Machine-learning estimates, not calculations

estimated r²SCAN+rVV10 run on F-43m GaAs(100) on I4mm Pb2ZrTiO6(110) [perovskite (100)] finished: ideal work of separation = 1.27 J/m²
estimated r²SCAN+rVV10 run on Pnnm CrB4(100) on I4/mcm W2B(101) finished: ideal work of separation = 5.52 J/m²